Machine-learning estimates, not calculations

surrogate r2SCAN+rVV10 predicts that Ni (110)/Lu (10-11) has a work of interfacial separation of 4.65 J m⁻². surrogate r2SCAN+rVV10 gives V (110) on top of scheelite-type SrMoO4 (112) (remark: this method failed a lab check: a work of adhesion's change between two substrates) a work of separation (WoS) of 2.24 J m⁻². surrogate r2SCAN+rVV10 predicts that HgIn (11-20)/SrS2 (001) (remark: this method failed a lab check: work of separation) has a work of interfacial separation of 0.89 J m⁻². surrogate r2SCAN+rVV10 predicts that La (111) on top of MnP-type PtSi (011) (remark: this method has passed no lab check, and failed one on pairs that react) has a work of separation (WoS) of 3.15 J m⁻².